crystal & symmetry & system & method & remark & result \\
\hline
rhombohedral Na$_2$PtF$_6$ & No. 148 & - & ML-r2SCAN+rVV10 & - & band gap pressure coefficient 1 meV/GPa \\
cubic ScAs & No. 225 & - & ML-DFT (r2SCAN) & - & phonon free energy F$_{ph}$(200 K) 16 meV per atom \\
cubic MgPdCuGe & No. 216 & - & ML-DFT (r2SCAN) & - & reflectance at a wavelength of 633 nm 40 % \\
monoclinic Sr$_2$GeF$_8$ & No. 12 & - & ML-hybrid DFT (HSE06) & - & below-bandgap Fresnel reflectance 0.031 \\
TbV3Te3Cl3 & P21 & interstitial H & ML-r2SCAN+rVV10, against HSE06's band edges & 4f levels left out & deepest defect level measured from the nearest band edge 0.8 eV \\
monoclinic C$_6$H$_{15}$Cl$_3$N$_3$Sc & No. 11 & - & ML-hybrid DFT (HSE06) & - & electronic polarisability 24 Å³ per formula unit \\
ScPbNbO6 & P42nm & at 300 K & ML-DFT (r2SCAN) & - & heat-capacity-weighted anharmonic linewidth (% of frequency) 2.3 \\
amorphous C39Zn29H12N20 at 2.426 g/cm³ & - & - & ML-r2SCAN+rVV10 & a learned potential made the glass; the potential biases the coordination & average number of nearest neighbors per atom 4 \\